Al2Fe6Se (#225); ML-r2SCAN meta-GGA; density 6.4 g/cm³
Hg2Cs3Cl7 (#139); ML-HSE06 hybrid DFT; estimated band gap with spin-orbit coupling 1.5 eV